At the ML-r2SCAN level, LiPbF3 (lithium lead fluoride) (R3c) shows an ion-clamped dielectric constant of 3.1.
According to ML-HSE06, CsTaO3 (cesium tantalum oxide) (R-3c) has an ion-clamped dielectric constant of 3.6.
According to ML-HSE06, BaLa2CoS5 (I4/mcm) has an ion-clamped dielectric constant of 6.3.
According to ML-r2SCAN, SrZnTeO5 (C2/c) has a high-frequency dielectric constant ε_∞ (r2SCAN) of 3.6.
According to ML-HSE06, Ba3TeSe2 (P-3m1) has an ion-clamped dielectric constant of 4.9.
According to ML-HSE06, Sr2MnHfSe5 (strontium manganese hafnium selenide) (Cmc2_1) has an ion-clamped dielectric constant of 6.5.
At the ML-HSE06, on the structure from r2SCAN level, LiVO3 (lithium vanadium oxide) (R3c) shows a high-frequency dielectric constant (HSE06) of 5.1.
According to ML-r2SCAN, Ag3MnSc3S8 (silver manganese scandium sulfide) (R-3m) has a high-frequency dielectric constant ε_∞ (r2SCAN) of 10.
At the ML-r2SCAN and r2SCAN+rVV10 level, AgAs3S5 (C2/m) shows an ion-clamped dielectric constant of 16.
According to ML-HSE06, Li8SnO6 (R-3) has an ion-clamped dielectric constant of 2.9.
At the ML-r2SCAN and HSE06 level, KMgPO4 (P-1) shows an ion-clamped dielectric constant of 2.2.
At the ML-r2SCANh level, SrMg2Ga2N4 (Cm) shows an ion-clamped dielectric constant of 5.1.